Provenance: each value below was estimated by a machine-learned model emulating the named method, and none was calculated or measured. Some random noise has been added.

For the bulk-to-interface segregation energy for an interstitial Ru atom placed at the Pd5In3 (relaxed from COD 1539292)-on-Si(111) interface (remark: an idealized interface), the surrogate r2SCAN value is -2.5 eV.
In this work, the neutral-pair binding energy for SiGe, ordered as zinc blende (the real alloy is random) with an interstitial Nb atom sitting right next to Li substituting for Ge at the surrogate HSE06 level is about 2.4 eV.
Here the impurity-modified work of separation for a layer of Mo(110) on a substrate of polar orthorhombic hafnia-type ZrO2(210) with 10.3 F atoms per square nanometre sandwiched between them (remark: not checked against measurements) is given by surrogate r2SCAN as about 1.01 J/m².
Surrogate r2SCAN segregation energy (final minus initial energy as the dopant leaves the semiconductor interior for the best interface site) for substitutional Bi at the Nb3Au2/Ge(001) interface (remark: an idealized interface): -1.53 eV.
Here the association energy (energy released on pairing, with all species neutral) for an extra Pt atom between lattice sites and Sc at a site normally held by Ga side by side in crystalline InGaZnO4, with Ga and Zn ordered in rows is given by surrogate HSE06 as 0.11 eV.
Surrogate HSE06 | the first-neighbour pair formed by the O vacancy and one N atom in place of a host O atom in polar orthorhombic HfO2 | binding energy (energy released when two neutral defects form a neutral pair) | about 3.35 eV
The surrogate HSE06 pair binding energy for the Ag_Ga substitutional defect in the first coordination shell of one P atom in place of a host O atom in InGaZnO4 (remark: all defects neutral) is about 1.3 eV.
Note that the surrogate r2SCAN segregation energy (dopant energy at the best interface site minus that inside the semiconductor) for a single O interstitial at the Si(111) face beneath a layer of Nb3In (relaxed from COD 1538629) (remark: an idealized interface) is -0.35 eV.
Going by surrogate HSE06, the defect-defect binding energy for a complex of an empty Ge lattice site and a single Cu atom replacing Ge at nearest-neighbour separation in quartz-type GeO2 (remark: all defects neutral) should be 3.3 eV.
We report the surrogate HSE06 attachment energy (one extra neutral interstitial joining a neutral cluster, positive if bound) for the defect in Ge made by adding the Pd interstitial to the B4V complex as about 2.4 eV.
For a system consisting of substitutional Au on the Ge site with B occupying one Ge site as its nearest neighbour in germanium, the surrogate HSE06 neutral complex binding energy is 0.0 eV.
What does surrogate HSE06 give for the pair binding energy (energy of the isolated neutral defects minus that of the neutral pair) of the 1NN complex of one N atom in an interstitial position with O occupying one Ge site in SiGe, ordered as zinc blende (the real alloy is random)? 2.6 eV.
As for Hf at a site normally held by Al adjacent to the Ca-on-La substitution in LaAlO3, the pairing energy (isolated neutral defects minus neutral pair, positive if bound) with surrogate HSE06 comes out at 4.3 eV.
